Task: estimate the ML-r²SCAN+rVV10 with HSE06 band edges result for a film of cubic InP(100) on chalcopyrite CuInTe2(001).
Answer: VBM of InP relative to CuInTe2 -0.87 eV